Machine-learning estimates for real and hypothetical materials (not calculations):

Compound & Space group & Case & Functional & Result \\
\hline
Ti₃Ge₃Pd₅Rh₁₀ & P6₃mc & - & ML-r²SCAN & estimated VBM–CBM gap 0.00 eV \\
Fe & Fm-3m & dilute Zr dopant & ML-r²SCAN & solution enthalpy referenced to the pure solute element 0.76 eV \\
C₆H₈CdI₂N₄ & C2/c & - & ML-HSE06 & estimated VBM–CBM gap 4.38 eV \\
Hf₅Fe₆Al & Immm & - & ML-r²SCAN & bare plasma frequency ωpl 3.03 eV \\